Estimated by a model fitted to DFT

wurtzite GaN [P63mc], interstitial Cr next to interstitial vanadium (V, which isn't a vacancy) / ML-estimated HSE06 hybrid DFT / binding energy (positive if they attract) (Cr_i(+1) + vanadium_i(+2) → Cr_i–vanadium_i(+3)): -0.07 eV
4H-SiC [P63mc], Mg-on-C substitution in the first coordination shell of the F-on-C substitution / ML-estimated HSE06 / energy lowering upon pairing, F_C(+3) + Mg_C(0) → F_C–Mg_C(+3): 1.7 eV